Estimated by a model fitted to DFT

According to ML-HSE06, Nb replacing a Hf atom next to a Te atom occupying an O site in monoclinic HfO2 has a E_B (neutral) of 0.61 eV.
According to estimated HSE06, a complex of substitutional B on the Al sublattice and Be replacing an Al atom in α-Al2O3 (remark: shallow levels aren't counted) has a transition level above valence band (0/-1) of 1.71 eV.